Estimates, from a fitted model

The ML-estimated elastic stiffness constant C12 of NaAl4 is on the order of 35.9 GPa.

The ML-estimated elastic stiffness constant C12 of MgH0.9F1.1 is on the order of 60 GPa.